Estimates for ideal, clean interfaces

Within estimated r²SCAN+rVV10, MoGe₂(101) [Pnma] on a HfH₂(101) [I4/mmm] substrate is found to have an interface separation energy of 2.95 J/m^2.